Machine-learning estimates, not calculations

At the surrogate r2SCAN+rVV10 level, a film of tetragonal Ta5Si3 (110) on trigonal TiTe2 (0001) shows a work of interfacial separation of 1.8 J/m^2.
At the surrogate r2SCAN+rVV10 level, Pm-3m SmRh(111) on Cmcm CaTi2O4(001) shows a work of interfacial separation of 2.4 J/m^2.